Estimated by a model fitted to DFT

monoclinic HfO2, one Co atom in an interstitial position and the Ca-on-Hf substitution on neighbouring sites by ML-predicted HSE06 -> energy released by the reaction Ca_Hf(-2) + Co_i(0) → Ca_Hf–Co_i(-2) 0.43 eV
zinc-blende GaAs, single N interstitial and In on the Ga sublattice on neighbouring sites by estimated HSE06 -> binding energy with the Fermi level at mid-gap 0.09 eV
InGaZnO4 (P2/m), Al at a site normally held by In directly beside the Ge_Zn substitutional defect, an ordered alloy by ML-HSE06 -> binding energy when E_F lies at mid-gap 0.01 eV
C (Fd-3m), Zn_C-V_C complex by estimated HSE06 -> pair binding energy at total charge -1 7.69 eV
hexagonal GaN, Cd at a site normally held by Ga in the first coordination shell of substitutional Se on the N site by ML-predicted HSE06 -> binding energy (positive if they attract) (Cd_Ga(0) + Se_N(+1) → Cd_Ga–Se_N(+1)) 0.24 eV
wurtzite ZnO (P63mc), Cu on the Zn sublattice next to the Cu-on-Zn substitution by estimated HSE06 -> stabilization energy of the pair in Cu_Zn(0) + Cu_Zn(+1) → Cu_Zn–Cu_Zn(+1) 0.22 eV
In0.5Ga0.5As, with In and Ga in alternate (001) planes (the real alloy is mostly random), O on the As site paired with a F interstitial by estimated HSE06 -> pair binding energy at total charge 0 1.13 eV
diamond cubic Si (Fd-3m), Sb_Si substitutional defect and a single Li interstitial side by side by surrogate HSE06 -> binding energy for E_F pinned at mid-gap -0.4 eV
beta-Ga2O3, C on Ga's site next to a vacancy of Ga by ML-HSE06 -> binding energy for all-neutral constituents 4.13 eV
α-quartz SiO2, N on O's site next to interstitial O by ML-predicted HSE06 -> pair binding energy (N_O(-1) + O_i(0) → N_O–O_i(-1)) 1.98 eV
Si2N2O (Cmc21), Si vacancy with Ta at a site normally held by Si as its nearest neighbour by surrogate HSE06 -> E_B (neutral) 4.25 eV
HfSiO4 (I41/amd), Mo on Hf's site next to Mo on Hf's site by estimated HSE06 -> neutral binding energy 0.18 eV
wurtzite BeO, single C atom replacing O and the Mo-on-Be substitution on neighbouring sites by ML-HSE06 -> fixed-charge binding energy (q = -4) -0.61 eV
rhombohedral LaAlO3 (R-3c), extra Co atom between lattice sites in the first coordination shell of Fe at an interstitial site by estimated HSE06 -> association energy for Co_i(+2) + Fe_i(+3) → Co_i–Fe_i(+5) -0.68 eV
alpha-Al2O3 (R-3c), Sr on Al's site next to interstitial H by ML-HSE06 -> complex binding energy with E_F at the conduction band's bottom -0.14 eV
hexagonal La2O3 (P-3m1), nearest-neighbour pair of substitutional Si on the La site and the Ga-on-La substitution by ML-HSE06 -> energy released by the reaction Ga_La(+1) + Si_La(+1) → Ga_La–Si_La(+2) 0.36 eV
rutile GeO2, nearest-neighbour pair of a single Ge vacancy and one Zr atom in place of a host Ge atom by surrogate HSE06 -> binding energy of the pair in charge state 0 0.68 eV
β-Si3N4 (P63/m), B on the Si sublattice adjacent to Mn at an interstitial site by surrogate HSE06 -> energy released by the reaction B_Si(-1) + Mn_i(0) → B_Si–Mn_i(-1) 0.55 eV
zircon-type ZrSiO4, Mo on Si's site next to O on Zr's site by surrogate HSE06 -> stabilization energy of the pair in Mo_Si(0) + O_Zr(-4) → Mo_Si–O_Zr(-4) 1.98 eV
rutile TiO2, Li at a Ti site paired with a Sb_Ti substitution by estimated HSE06 -> binding energy (positive if they attract) (Li_Ti(-1) + Sb_Ti(+1) → Li_Ti–Sb_Ti(0)) 0.18 eV
diamond-cubic Ge (Fd-3m), nearest-neighbor pair of an antimony atom occupying a germanium site and substitutional lanthanum on the germanium sublattice by surrogate HSE06 -> binding energy of the neutral pair 1.05 eV
HfZrO4 (Pc), phosphorus at a hafnium site beside manganese on the zirconium site, an ordered alloy by ML-HSE06 -> binding energy of the pair in charge state +1 0.34 eV
4H-SiC (P63mc), Si_C substitutional defect with In occupying one Si site as its nearest neighbour by ML-estimated HSE06 -> E_B (neutral) 0.69 eV
m-ZrO2, Y_Zr-Cl_i complex by ML-estimated HSE06 -> binding energy of the pair in charge state 0 0.58 eV